## Ca4Al6WO16 (C2/c, no. 15)
ML-DFT-r2SCAN results
lattice contribution to the thermal conductivity at 300 K (directional average, single isotope per element, r2SCAN + BTE): 2.52 W m-1 K-1

## Rb2GdYS4 (R-3m, no. 166), T = 300 K
ML-r2SCAN+rVV10 results
lattice contribution to thermal conductivity in the isotopically pure limit: 3.8 W m-1 K-1

## GdYS3 (Pnma, no. 62), T = 300 K
ML-DFT-r2SCAN results
lattice contribution to thermal conductivity in the isotopically pure limit: 1.61 W m-1 K-1

## Rb3PSe4 (Pnma), at 300 K
ML-r2SCAN+rVV10 results
lattice contribution to thermal conductivity in the isotopically pure limit: 0.35 W m-1 K-1

## Ba2Mg3F10 (C2/m, no. 12), temperature: 300
ML-DFT-r2SCAN results
lattice contribution to the thermal conductivity at 300 K (directional average, single isotope per element, r2SCAN + BTE): 1.59 W m-1 K-1

## YMg2Al4BS11 (Pna2_1, no. 33), T = 300 K
ML-r2SCAN+rVV10 results
lattice contribution to thermal conductivity in the isotopically pure limit: 1.63 W m-1 K-1

## BaPt(ScO3)2 (R-3, no. 148), T = 300 K
ML-DFT-r2SCAN results
lattice contribution to thermal conductivity in the isotopically pure limit: 5.9 W m-1 K-1

## AgAu2AsS4 (I-42m, no. 121), temperature: 300
ML-DFT-r2SCAN results
lattice contribution to the thermal conductivity at 300 K (directional average, single isotope per element, r2SCAN + BTE): 0.39 W m-1 K-1

## RbInS2 (C2/c), temperature: 300
ML-DFT-r2SCAN results
lattice contribution to the thermal conductivity at 300 K (directional average, single isotope per element, r2SCAN + BTE): 0.96 W m-1 K-1

## chalcopyrite AgGaTe2
ML-DFT-r2SCAN results
lattice contribution to the thermal conductivity at 300 K (directional average, single isotope per element, r2SCAN + BTE): 1.78 W m-1 K-1

## LaGdCu2O4 (P-3m1)
ML-DFT-r2SCAN results
lattice contribution to the thermal conductivity at 300 K (directional average, single isotope per element, r2SCAN + BTE): 9.0 W m-1 K-1

## LiBeF3 (Cm), at 300 K
ML-DFT-r2SCAN results
lattice contribution to thermal conductivity in the isotopically pure limit: 4.3 W m-1 K-1